Machine-learning estimates for known or invented materials (not calculations)

Formula; Method; ρ [g/cc]
amorphous As96Ti4 oxynitride with 21% N; an ML model of a learned potential; 3.95
melt-quenched amorphous Ge13As13Sb10Te64; an ML model of a learned potential; 5.53
melt-quenched amorphous Ge39Si14Te27Se20; an ML model of a learned potential; 4.59
amorphous Si47Y32Sc12La9 oxynitride with 30% N; an ML model of a learned potential; 4.14
melt-quenched amorphous Ge31Si13Te17S39; an ML model of a learned potential; 3.42
melt-quenched amorphous Si12Sb23Se31S34; an ML model of a learned potential; 3.70
amorphous Si76Y24 oxide; an ML model of a learned potential; 2.88
amorphous Ta45As43La12 oxynitride with 40% N; an ML model of a learned potential; 6.09